These calculated values have been blurred a little, so none is exact.

Approximate r2SCAN with HSE06 band edges predicts the Schottky barrier height for holes for the TiSe/β-Ga₂O₃(2̄01) metal-semiconductor junction (remark: this method failed its lab check) to be about 4.45 eV.
With the approximate r2SCAN+rVV10 with HSE06 band edges functional, the Schottky barrier height for holes for a Zn(0001) [P6₃/mmc]/Cu₂ZnSiTe₄(110) [I4̄2m] Schottky contact (remark: this method failed a lab check: a barrier's change between two metals on one substrate) works out to 1.12 eV.
We consider I-4 Ni3P(110) on P63/mmc BN(0001) (remark: this method failed a lab check: a barrier's change between two metals on one substrate), for which the approximate r2SCAN+rVV10 with HSE06 band edges Schottky barrier height for holes is about 2.46 eV.
This section concerns P63/mmc Ti2AlN(0001) on Fd-3m MgSc2S4(100) (remark: this method failed a lab check: a barrier's change between two metals on one substrate), whose Schottky barrier height for holes in approximate r2SCAN+rVV10 with HSE06 band edges is about 2.7 eV.
Checked the approximate r2SCAN with HSE06 band edges Schottky barrier height for holes for Hf5Si3 on Si(001), with segregated F (remark: this method failed its lab check) and got 0.96 eV.
Question: For PdSi on AlN(000-1) (remark: this method failed its lab check), what is the Schottky barrier height for holes in approximate r2SCAN with HSE06 band edges? Answer: about 3.24 eV.
Going by approximate r2SCAN+rVV10 with HSE06 band edges, the Schottky barrier height for holes for a Ni₃S₂(101̄1) [R32]/Si(110) [Fd3̄m] Schottky contact (remark: this method failed a lab check: a barrier's change between two metals on one substrate) should be 0.4 eV.
Turning to the YGa₂/CdS(0001̄) metal-semiconductor junction (remark: this method failed its lab check), the approximate r2SCAN with HSE06 band edges Schottky barrier height for holes amounts to about 2.1 eV.
In this work, the valence band offset of Si with respect to Y₂O₃ for amorphous Y2O3 on Si (remark: this method failed its lab check) at the approximate r2SCAN with hybrid band edges, after melting in r2SCAN level is 3.07 eV.
